Estimates, from a fitted model

For each compound: ML-estimated elastic constant C11 [GPa]; ML-estimated bulk modulus [GPa]; ML-estimated enthalpy of formation from the elements [eV/atom]; ML-estimated elastic modulus [GPa]; ML-estimated Debye temperature [kelvins]
Ba2P3F19 42.9 25 -3.24 32.0 257
phosphorus monoxide 29.3 13 -1.60 27.3 298
Zr0.8Mn0.2O2 319 190 -3.41 226 544
NiV 308 190 -0.13 216 448
V₀.₉₉₀₃S₀.₀₀₉₇ 238 160 -0.07 101 391
I6PdZn 16.3 11 -0.38 16.0 112
NiBe₂H₆ 100 62 -0.01 93 599
Pd₀.₉₉Au₀.₀₁ 230 190 -0.02 130 274
MgZn₀.₅Au₁.₅ (P6₃/mmc, #194) 148 100 -0.44 94 225
Al₀.₇₈₄Ga₀.₀₁₆Co₆.₃₂W₀.₈₈ 280 210 -0.10 265 454
Nb₀.₇₁Mo₀.₂₉ 299 200 -0.08 148 319
Al1.719Fe0.191P0.0539O3 348 210 -3.24 281 826
Cd₂Cs₅Cl₉ 29.6 14 -2.01 17.4 137
BaAl3Sn 84 52 -0.40 74 301
Ca₄TeCl₆ (P6₃mc, #186) 55 32 -2.53 39.6 253
Ag₀.₉₂Mg₀.₀₈ 128 100 -0.04 84 222
MoNaKO₄ 67 35 -2.20 46.9 321
Lu₀.₀₁Mo₀.₉₉ 460 260 -0.02 322 450
Cu₁₂Hf 196 140 -0.05 141 312
RuCu₂Al 212 170 -0.22 189 381
manganese diphosphide 322 140 -0.46 305 709
Ge₃Mg₃Al₂O₁₂ 273 160 -2.75 216 665
RuFe₃ 256 180 0.05 255 453
V₀.₉₄Y₀.₀₆ 198 150 -0.02 99 355
Cr1.3Au3.7 171 130 -0.03 105 191
Ni₁.₅₃Co₀.₄₇ScNbO₆ 275 180 -2.49 197 533
TlP₄Cl₁₃ 13.9 9 -0.83 12.5 148
O₁₆P₄Sn₃ 156 76 -2.34 121 487
Y₃S₄ (I4̄3d, #220) 137 90 -2.35 92 327
Mn₁₀.₀₃Al₂.₁₃Ga₀.₇₁ 164 110 -0.18 179 435
CoCrTi 289 180 -0.21 206 467
Mn₃Ga₂Si₃O₁₂ 292 170 -2.65 206 633